Surrogate-model predictions

beta-trisilicon tetranitride, germanium-phosphorus pair (Ge_Si–P_Si) / estimated hybrid DFT (HSE06) / binding energy (positive if they attract) (Ge_Si(0) + P_Si(-1) → Ge_Si–P_Si(-1)) 0.29 eV
SiC in P63mc, O migration by the interstitial mechanism, 4H, charge +2 / surrogate DFT (r2SCAN) / migration barrier 2.9 eV